| crystal | symmetry | case | theory | remark | result |
|---|---|---|---|---|---|
| Mg4CuAs3 | P4/mmm | - | ML-r²SCAN | - | plasma frequency 1.76 eV |
| Zn3Cu4Au2O3(110) | I4/mmm | - | ML-r²SCAN | - | work function φ 4.93 eV |
| CaPuBr6 | R-3 | - | ML-r2SCAN+U+rVV10 | without LO-TO splitting | highest Γ-point phonon frequency 226 cm^-1 |
| YZr4O9 | P1 | migration of the Y vacancy, ion charge: 2, path: the easiest | ML-HSE06 on a learned potential's paths | - | E_mig 2.51 eV |
| IrP3 | Im-3 | Si atom occupying a P lattice site (SiP) | ML-HSE | further charges may be stable | charge-state transition level (0/−) referenced to the VBM 0.00 eV |
| Y2TeS2 | Pnma | - | ML-HSE | - | high-frequency dielectric constant 7.71 |
| Cr solute in Cu at 750 K | - | - | ML-r²SCAN | - | grain boundary segregation free energy -0.30 eV |
| Ca/GaN(000-1) stack | - | - | ML-r²SCAN | - | energy per unit interface area -0.24 J/m^2 |